Estimates from a network trained on simulations for real and hypothetical materials (not simulated directly):

Crystal  Symmetry  Theory  Bulk modulus B [GPa]
Bi4Si2PO8Cl  P21/m  ML-r²SCAN+rVV10  58
Rh7RuAs4  P-43m  ML-r²SCAN  214
Pt10Cu9Ca5Li3  Pmmm  ML-r²SCAN  119
Hf4FeBaO10  P21212  ML-r²SCAN+U  158